Machine-learning estimates, not calculations

Formula, Method, Remark, Result
hexagonal tungsten diselenide (0001) covered by body-centered cubic niobium(100), ML-predicted r2SCAN+rVV10, this method failed a lab check: work of separation, work of interfacial separation 1.34 J/m²
tetragonal ditungsten boride (211) covered by tetragonal cobalt distannide (100), ML-predicted r2SCAN+rVV10, -, work of interfacial separation 2.66 J/m²
hafnium oxide (010) [Pbca] covered by chalcopyrite CuBS₂(101), ML-predicted r2SCAN+rVV10, -, work of interfacial separation 1.44 J/m²
orthorhombic perovskite barium titanate (100) covered by fcc copper(100), ML-predicted r2SCAN+rVV10, this method failed a lab check: work of separation, work of interfacial separation 1.45 J/m²
lithium(110) in contact with V-terminated vanadium diboride (0001), ML-predicted r2SCAN+rVV10, "this method has passed no lab check, and failed one on pairs that react", work of separation (WoS) 2.13 J/m²
R-3m NaScO2(10-14) on F-43m GaN(110), ML-predicted r2SCAN+rVV10, -, work of interfacial separation 1.69 J/m²
Fm-3m InTe(100) on Pbam Ti9Se2(010), ML-predicted r2SCAN+rVV10, -, work of interfacial separation 1.42 J/m²
monoclinic Pt₅Se₄(001) covered by ε-Cu₁₅Si₄(110), ML-predicted r2SCAN+rVV10, -, work of interfacial separation 2.11 J/m²
orthorhombic CaAg(001) covered by hexagonal molybdenum mononitride (10-10), ML-predicted r2SCAN+rVV10, -, work of interfacial separation 2.28 J/m²
tetragonal tantalum arsenide (103) covered by face-centered cubic gold(100), ML-predicted r2SCAN+rVV10, -, work of interfacial separation 1.77 J/m²
cubic SrHg(110) covered by α-Co₂Si(100), ML-predicted r2SCAN+rVV10, -, work of interfacial separation 2.51 J/m²
ReO3-type uranium trioxide (100) covered by cubic neodymium monoselenide (100), ML-predicted r2SCAN+rVV10, this method failed a lab check: work of separation, work of interfacial separation 2.29 J/m²
rhombohedral NaTmS₂(0001) covered by cubic zinc sulfide (111)B, ML-predicted r2SCAN+rVV10, -, work of interfacial separation 0.85 J/m²
Pm-3m CoGa(111) on P4/mmm BaNb4O6(001), ML-predicted r2SCAN+rVV10, -, work of interfacial separation 1.97 J/m²
orthorhombic Ta₅B₆(010) covered by cubic YZn(100), ML-predicted r2SCAN+rVV10, -, work of interfacial separation 3.91 J/m²
cubic ZrRh₃(111) covered by cubic Laves phase YRh₂(111), ML-predicted r2SCAN+rVV10, -, work of interfacial separation 4.01 J/m²
hexagonal vanadium aluminum carbide (0001) covered by cubic LaMg(110), ML-predicted r2SCAN+rVV10, -, work of interfacial separation 2.86 J/m²
Fd-3m LaRu2(110) on P-43m Cu3NbS4(110), ML-predicted r2SCAN+rVV10, this method failed a lab check: work of separation, work of interfacial separation 2.66 J/m²
scandium(0001) in contact with tungsten disilicide (101), ML-predicted r2SCAN+rVV10, "this method has passed no lab check, and failed one on pairs that react", work of separation (WoS) 3.93 J/m²
Ag(001) on Li3PO4(110) (lithiophosphate structure), ML-predicted r2SCAN+rVV10, this method failed a lab check: a work of adhesion's change between two substrates, work of separation (WoS) 0.45 J/m²
P-3m1 HfTe2(0001) on Pm-3m Ti3InN(111), ML-predicted r2SCAN+rVV10, -, work of interfacial separation 1.13 J/m²
orthorhombic La₃TaO₇(100) covered by cubic silicon(100), ML-predicted r2SCAN+rVV10, -, work of interfacial separation 1.43 J/m²
B32 LiGa(111) covered by face-centered cubic platinum(111), ML-predicted r2SCAN+rVV10, -, work of interfacial separation 2.78 J/m²
rutile-type ruthenium dioxide (110) covered by CsCl-type VTc(110), ML-predicted r2SCAN+rVV10, -, work of interfacial separation 4.39 J/m²